Surrogate-model predictions

ML-estimated HSE06 run on o-HfO2 [Pca21], B_Hf-Ba_Hf pair (remark: shallow levels aren't counted) finished: depth of the -1/-3 level below the CBM = 3.94 eV